{"formula": "Ta27.8B2.7O61.1N8.3 glass", "xc": "ML-r²SCAN+rVV10", "remark": "a learned potential made the glass", "formation energy per atom [eV per atom]": -2.77}
{"formula": "H1 Hf4 N2", "sg": "C2/m, #12", "xc": "ML-DFT (r2SCAN)", "shear modulus of elasticity [GPa]": 111}
{"formula": "Cs1 H4 O4 P1 Rb1 V1", "sg": "C2/m, #12", "xc": "ML-DFT (r2SCAN)", "remark": "without LO-TO splitting", "highest-frequency Γ mode without LO–TO splitting [cm-1]": 2953}
{"formula": "U3GaAg4Sb2Te6", "sg": "P1", "xc": "ML-r²SCAN+rVV10", "estimated VBM–CBM gap [eV]": 0.00}
{"formula": "C20H12InN8Au", "sg": "P-1, #2", "xc": "ML-r²SCAN+rVV10", "effective mass (holes) [mₑ]": 4.6}
{"formula": "Ge2 K6 O7(10-2)", "sg": "P21/c, #14", "case": "from the bulk band edges", "xc": "ML-DFT (r2SCAN)", "E_vac − E_VBM [eV]": 3.99}
{"formula": "La3 O7 U1", "sg": "P212121, #19", "xc": "ML-r²SCAN+U and HSE06", "static relative permittivity": 21.9}
{"formula": "Mg0.5Hg0.5Te–CdTe heterointerface, coherently strained to (001)-oriented Hg0.625Mg0.375Te", "xc": "ML-HSE06 with spin–orbit coupling", "remark": "this method failed a lab check", "valence band offset (first layer relative to the second layer) [eV]": -0.06}
{"formula": "S1 Se1 Si1", "sg": "C2/m, #12", "case": "phosphorus replacing sulfur (P_S), at the allowed chemical potentials that minimize its formation energy", "xc": "ML-r²SCAN+rVV10 with HSE06 band edges", "remark": "further charges may be stable", "formation energy with the Fermi level at midgap [eV]": 1.26}
{"formula": "Mg1 O6 Pt1 Ta1", "sg": "Pm, #6", "xc": "ML-hybrid DFT (HSE06)", "estimated VBM–CBM gap [eV]": 0.21}
{"formula": "Br3 O1 P1", "sg": "Pnma, #62", "xc": "ML-hybrid DFT (HSE06)", "high-frequency dielectric constant": 3.00}
{"formula": "In0.5625Al0.4375As/GaAs0.25Sb0.75 on GaSb(001)", "xc": "ML-HSE06 with spin–orbit coupling", "remark": "this method failed a lab check", "valence band offset (first layer relative to the second layer) [eV]": -0.63}
{"formula": "HfTe3(001) [P21/m] on a LiZn(100) [Fd-3m] substrate", "xc": "ML-r²SCAN+rVV10", "remark": "this method failed a lab check", "W_sep [J m-2]": 1.09}
{"formula": "Ge1 O6 Te2", "sg": "P21/c, #14", "case": "arsenic replacing tellurium (As_Te), at the allowed chemical potentials that minimize its formation energy", "xc": "ML-r²SCAN with HSE06 band edges", "remark": "further charges may be stable", "formation energy with the Fermi level at midgap [eV]": 0.98}
{"formula": "amorphous SiO2/HfO2 interface modified by an oxide layer of 75 at.% Sn and 25 at.% Al on a cation basis", "xc": "ML-DFT (r2SCAN)", "remark": "a learned potential made the glass; this method failed a lab check; the HfO2 is largely crystalline", "threshold voltage shift [V]": 0.023}
{"formula": "Na2GaNb2N5", "sg": "P3m1", "case": "(01-12) surface, from the bulk band edges", "xc": "ML-DFT (r2SCAN)", "E_vac − E_VBM [eV]": 3.98}